ML estimates for materials that may not exist:

## tetragonal LiOH (001)/tetragonal AgAuF4 (100) stack
ML-r2SCAN+rVV10 with HSE06 band edges results
valence band offset E_v(LiOH) − E_v(AgAuF4): 0.66 eV

## cubic NaCl (110)/SiO2 (101) (P41212) stack
ML-r2SCAN+rVV10 with HSE06 band edges results
valence band offset E_v(NaCl) − E_v(SiO2): 1.02 eV

## trigonal CaMg2As2 (10-11)/ferroelectric orthorhombic ZrO2 (110) stack
ML-r2SCAN+rVV10 with HSE06 band edges results
valence band offset E_v(CaMg2As2) − E_v(ZrO2): 3.61 eV

## Fm-3m Na2S(110) on F-43m AlP(110)
ML-r2SCAN+rVV10 with HSE06 band edges results
valence band offset E_v(Na2S) − E_v(AlP): -1.46 eV

## P42/mnm GeO2(110) on Fm-3m Mg2Ge(110)
ML-r2SCAN+rVV10 with HSE06 band edges results
valence band offset E_v(GeO2) − E_v(Mg2Ge): -3.36 eV

## half-Heusler YPtSb (110)/tetragonal BaTiO3 (110) stack
ML-r2SCAN+rVV10 with HSE06 band edges results
valence band offset E_v(YPtSb) − E_v(BaTiO3): 3.49 eV

## tetragonal BaWO4 (101)/trigonal La2O3 (01-11) stack
ML-r2SCAN+rVV10 with HSE06 band edges results
valence band offset E_v(BaWO4) − E_v(La2O3): -1.55 eV

## cubic CaSe (100)/orthorhombic Zn2SnO4 (100) [spinel (110)] stack
ML-r2SCAN+rVV10 with HSE06 band edges results
valence band offset E_v(CaSe) − E_v(Zn2SnO4): 1.76 eV

## cubic SnTe (100)/cubic CaO (100) stack
ML-r2SCAN+rVV10 with HSE06 band edges results
valence band offset E_v(SnTe) − E_v(CaO): 2.42 eV

## F-43m CdSe(110) on P63mc CdSe(0001)A
ML-r2SCAN+rVV10 with HSE06 band edges results
valence band offset E_v(film) − E_v(substrate): 0.07 eV

## C2/c CaAl4O7(110) on Fm-3m PbSe(111)
ML-r2SCAN+rVV10 with HSE06 band edges results
valence band offset E_v(CaAl4O7) − E_v(PbSe): -3.12 eV

## cubic MgAl2O4 (100)/rhombohedral RbHoSe2 (0001) stack
ML-r2SCAN+rVV10 with HSE06 band edges results
remark: 4f levels left out
valence band offset E_v(MgAl2O4) − E_v(RbHoSe2): -5.13 eV

## cubic CeO2 (111)/SiC (100) (F-43m) stack, coincidence cell 2
ML-r2SCAN+rVV10 with HSE06 band edges results
valence band offset E_v(CeO2) − E_v(SiC): -1.33 eV

## cubic BaZrO3 (100)/kesterite Cu2ZnSnS4 (100) stack
ML-r2SCAN+rVV10 with HSE06 band edges results
valence band offset E_v(BaZrO3) − E_v(Cu2ZnSnS4): -0.44 eV

## orthorhombic As2SO6 (001)/trigonal SiO2 (10-10) stack, coincidence cell 2
ML-r2SCAN+rVV10 with HSE06 band edges results
valence band offset E_v(As2SO6) − E_v(SiO2): 2.17 eV

## P63/mmc WSe2(0001) on Ibam SiSe2(010)
ML-r2SCAN+rVV10 with HSE06 band edges results
valence band offset E_v(WSe2) − E_v(SiSe2): 1.24 eV

## monoclinic Cu2SiSe3 (010)/orthorhombic GeS (001) stack
ML-r2SCAN+rVV10 with HSE06 band edges results
valence band offset E_v(Cu2SiSe3) − E_v(GeS): 0.15 eV

## cubic CdF2 (110)/tetragonal CuInS2 (101) stack
ML-r2SCAN+rVV10 with HSE06 band edges results
valence band offset E_v(CdF2) − E_v(CuInS2): -3.99 eV

## fluorite CaF2 (111)/cubic Na2Se (111) stack
ML-r2SCAN+rVV10 with HSE06 band edges results
valence band offset E_v(CaF2) − E_v(Na2Se): -4.85 eV

## orthorhombic InGaN2 (010) [wurtzite (10-10)]/rhombohedral Bi2Se3 (0001) stack, coincidence cell 2
ML-r2SCAN+rVV10 with HSE06 band edges results
valence band offset E_v(InGaN2) − E_v(Bi2Se3): 0.05 eV

## rock-salt NaI (100)/tetragonal AlInP2 (001) [zincblende (100)] stack
ML-r2SCAN+rVV10 with HSE06 band edges results
valence band offset E_v(NaI) − E_v(AlInP2): -1.45 eV

## cubic CaO (100)/rock-salt NiO (100) stack
ML-r2SCAN+rVV10 with HSE06 band edges results
valence band offset E_v(CaO) − E_v(NiO): -0.74 eV

## cubic BAs (110)/tetragonal ZrO2 (100) stack
ML-r2SCAN+rVV10 with HSE06 band edges results
valence band offset E_v(BAs) − E_v(ZrO2): 3.85 eV

## rock-salt LiI (100)/anti-Ruddlesden-Popper Ca4P2O (001) stack
ML-r2SCAN+rVV10 with HSE06 band edges results
valence band offset E_v(LiI) − E_v(Ca4P2O): -1.44 eV

## rock-salt NaI (100)/orthorhombic Rb2PtS2 (011) stack
ML-r2SCAN+rVV10 with HSE06 band edges results
valence band offset E_v(NaI) − E_v(Rb2PtS2): -1.82 eV

## cubic TiCoSb (110)/orthorhombic Ca3SiO (100) stack, coincidence cell 2
ML-r2SCAN+rVV10 with HSE06 band edges results
valence band offset E_v(TiCoSb) − E_v(Ca3SiO): -0.78 eV

## cubic CaSe (100)/cubic C (110) stack
ML-r2SCAN+rVV10 with HSE06 band edges results
valence band offset E_v(CaSe) − E_v(C): 0.31 eV

## P21/c XeF4(11-1) on F-43m ZnS(110)
ML-r2SCAN+rVV10 with HSE06 band edges results
valence band offset E_v(XeF4) − E_v(ZnS): -1.81 eV

## orthorhombic SrH2 (001)/trigonal SnS2 (0001) stack
ML-r2SCAN+rVV10 with HSE06 band edges results
valence band offset E_v(SrH2) − E_v(SnS2): 1.41 eV

## P63/mmc K3As(0001) on P2/c InTaO4(010)
ML-r2SCAN+rVV10 with HSE06 band edges results
valence band offset E_v(K3As) − E_v(InTaO4): 3.66 eV

## orthorhombic SrBi2Ta2O9 (100)/rhombohedral B6P (10-11) stack
ML-r2SCAN+rVV10 with HSE06 band edges results
valence band offset E_v(SrBi2Ta2O9) − E_v(B6P): -1.49 eV

## cubic ErNiSb (110)/hexagonal Li3P (0001) stack, coincidence cell 4
ML-r2SCAN+rVV10 with HSE06 band edges results
remark: 4f levels left out
valence band offset E_v(ErNiSb) − E_v(Li3P): 1.18 eV